AuSn–Si(001) interface
functional: ML-r2SCAN with HSE06 band edges
remark: this method failed a lab check
n-type Schottky barrier: 0.64 eV

yttrium scandium indium antimonide Y2Sc2InSb5 [F222], (010)-oriented surface
functional: ML-DFT (r2SCAN)
surface energy γ: 0.67 J/m2

CuB20C20 [P-1]
functional: ML-hybrid DFT (HSE06)
estimated bandgap energy: 0.47 eV

ordered GaSb0.125As0.875 [F-43m], Mg_Ga, at the chemical potential limit most favorable to the defect
functional: ML-r2SCAN with HSE06 band edges
remark: further charges may be stable
E_form (EF at midgap): 0.48 eV

amorphous SiO2/HfO2 with a mixed-oxide dipole layer (75% Ba, 25% In)
functional: ML-DFT (r2SCAN)
remark: a learned potential made the glass; this method failed a lab check; the HfO2 is largely crystalline
Vth shift: -1.149 V

amorphous As18Y9P6Se67
functional: ML-DFT (r2SCAN)
remark: a learned potential made the glass
total dielectric constant (electronic + ionic): 12.2

SrZn2O3 [Cc]
functional: ML-DFT (r2SCAN)
mean κ_lat at room temperature with no phonon–isotope scattering (r2SCAN phonon BTE): 3.2 W/(m·K)

bismuth zinc oxide Bi2ZnO6 [P-31m]
functional: ML-r2SCAN+U
remark: without LO-TO splitting
ω_max(Γ): 582 cm⁻¹